{"formula": "Sn2GeO6", "sg": "Pbcn", "case": "Cl on O's site", "xc": "ML-HSE", "remark": "further charges may be stable", "ε(1+/0) − E_v [eV]": 3.23}
{"formula": "K₃La₂V₃O₁₂", "sg": "Ia3̄d", "case": "Yb-for-La substitution", "xc": "ML-r2SCAN with HSE06 band edges", "remark": "further charges may be stable", "ε(1+/0) − E_v [eV]": 0.90}
{"formula": "Y₇As₃Se₆", "sg": "C2/m", "case": "Y vacancy", "xc": "ML-r2SCAN with HSE06 band edges", "remark": "further charges may be stable", "ε(1+/0) − E_v [eV]": 0.23}
{"formula": "Ba3Sr3Sb2N2", "sg": "P63/mmc", "case": "Gd on Sr's site", "xc": "ML-r2SCAN+rVV10 with HSE06 band edges", "remark": "further charges may be stable; 4f levels left out", "ε(1+/0) − E_v [eV]": 1.32}
{"formula": "BaSnS₃", "sg": "Pnma", "case": "Mo-for-Sn substitution", "xc": "ML-HSE", "remark": "further charges may be stable", "ε(1+/0) − E_v [eV]": 0.58}
{"formula": "Sr₂CaO₃", "sg": "P3̄m1", "case": "Fe-for-Ca substitution", "xc": "ML-HSE", "remark": "further charges may be stable", "ε(1+/0) − E_v [eV]": 2.25}
{"formula": "Rb₃Sb", "sg": "P6₃/mmc", "case": "Si-for-Sb substitution", "xc": "ML-HSE", "remark": "further charges may be stable", "ε(1+/0) − E_v [eV]": 0.36}
{"formula": "Ba₂GaNbO₆", "sg": "Fm3̄m", "case": "Cl-for-O substitution", "xc": "ML-HSE", "remark": "further charges may be stable", "ε(1+/0) − E_v [eV]": 3.99}
{"formula": "NH4BePO4", "sg": "Pna21", "case": "Be vacancy", "xc": "ML-r2SCAN with HSE06 band edges", "remark": "further charges may be stable", "ε(1+/0) − E_v [eV]": 1.21}
{"formula": "W₂ReSe₆", "sg": "P6̄m2", "case": "Se on the Re site", "xc": "ML-DD-RSH-CAM", "remark": "further charges may be stable", "ε(1+/0) − E_v [eV]": 0.17}
{"formula": "CaMoSe₄", "sg": "P2₁/c", "case": "native Se interstitial", "xc": "ML-r2SCAN with HSE06 band edges", "remark": "further charges may be stable", "ε(1+/0) − E_v [eV]": 0.36}
{"formula": "SrHfS3", "sg": "Pnma", "case": "La on Sr's site", "xc": "ML-HSE", "remark": "further charges may be stable", "ε(1+/0) − E_v [eV]": 2.29}
{"formula": "YVO₄", "sg": "P2/c", "case": "vanadium on the Y site", "xc": "ML-DD-RSH-CAM", "remark": "further charges may be stable", "ε(1+/0) − E_v [eV]": 1.94}
{"formula": "K₂Ti₆O₁₃", "sg": "C2/m", "case": "Ti vacancy", "xc": "ML-r2SCAN with HSE06 band edges", "remark": "further charges may be stable", "ε(1+/0) − E_v [eV]": 1.38}
{"formula": "triclinic Ag₂Mo₂O₇", "case": "Co-for-Mo substitution", "xc": "ML-DD-RSH-CAM", "remark": "further charges may be stable", "ε(1+/0) − E_v [eV]": 0.27}
{"formula": "CaAg₂WS₄", "sg": "P1", "case": "vanadium-for-W substitution", "xc": "ML-HSE", "remark": "further charges may be stable", "ε(1+/0) − E_v [eV]": 0.01}
{"formula": "ZnScP₂Se₆", "sg": "P3̄1c", "case": "P vacancy", "xc": "ML-r2SCAN+rVV10 with HSE06 band edges", "remark": "further charges may be stable", "ε(1+/0) − E_v [eV]": 1.24}
{"formula": "HfO₂", "sg": "P2₁/c", "case": "Br-for-O substitution", "xc": "ML-PBE0", "remark": "further charges may be stable", "ε(1+/0) − E_v [eV]": 5.59}
{"formula": "Hf₄TeSeS₆", "sg": "P1", "case": "native Hf interstitial", "xc": "ML-r2SCAN+rVV10 with HSE06 band edges", "remark": "further charges may be stable", "ε(1+/0) − E_v [eV]": 1.40}
{"formula": "AlVO₄", "sg": "P1̄", "case": "Co-for-vanadium substitution", "xc": "ML-HSE", "remark": "further charges may be stable", "ε(1+/0) − E_v [eV]": 0.87}
{"formula": "GaAlN₂", "sg": "P3m1", "case": "Si-for-Ga substitution", "xc": "ML-r2SCAN with HSE06 band edges", "remark": "further charges may be stable", "ε(1+/0) − E_v [eV]": 4.18}
{"formula": "Ge(PO₄)(OH)", "sg": "P2₁/c", "case": "H on the P site", "xc": "ML-DD-RSH-CAM", "remark": "further charges may be stable", "ε(1+/0) − E_v [eV]": 3.46}
{"formula": "Cu₆TaNbS₈", "sg": "F4̄3m", "case": "Nb vacancy", "xc": "ML-r2SCAN with HSE06 band edges", "remark": "further charges may be stable", "ε(1+/0) − E_v [eV]": 0.57}
{"formula": "In₃AlO₆", "sg": "R3̄", "case": "Mg-for-Al substitution", "xc": "ML-DD-RSH-CAM", "remark": "further charges may be stable", "ε(1+/0) − E_v [eV]": 1.02}
{"formula": "Rh2O3(II)-type Ga₂O₃", "case": "F-for-O substitution", "xc": "ML-r2SCAN with HSE06 band edges", "remark": "further charges may be stable", "ε(1+/0) − E_v [eV]": 4.32}
{"formula": "Sr₂V₂O₇", "sg": "C2/m", "case": "Cl-for-O substitution", "xc": "ML-r2SCAN with HSE06 band edges", "remark": "further charges may be stable", "ε(1+/0) − E_v [eV]": 3.27}
{"formula": "BiGaO3", "sg": "Cm", "case": "Mg on Ga's site", "xc": "ML-HSE", "remark": "further charges may be stable", "ε(1+/0) − E_v [eV]": 0.16}
{"formula": "ZnAlAsS", "sg": "R3m", "case": "Mg-for-Al substitution", "xc": "ML-r2SCAN with HSE06 band edges", "remark": "further charges may be stable", "ε(1+/0) − E_v [eV]": 0.02}
{"formula": "BaLa₂Te₄", "sg": "I4̄2d", "case": "native Te interstitial", "xc": "ML-r2SCAN+rVV10 with HSE06 band edges", "remark": "further charges may be stable", "ε(1+/0) − E_v [eV]": 0.42}
{"formula": "Zn₂TeS", "sg": "Fm3̄m", "case": "S vacancy", "xc": "ML-HSE", "remark": "further charges may be stable", "ε(1+/0) − E_v [eV]": 0.67}
{"formula": "Mn₂Ti₃O₈", "sg": "C2/m", "case": "O vacancy", "xc": "ML-DD-RSH-CAM", "remark": "further charges may be stable", "ε(1+/0) − E_v [eV]": 3.39}
{"formula": "KSr(BH₄)₃", "sg": "Pna2₁", "case": "H vacancy", "xc": "ML-HSE", "remark": "further charges may be stable", "ε(1+/0) − E_v [eV]": 3.99}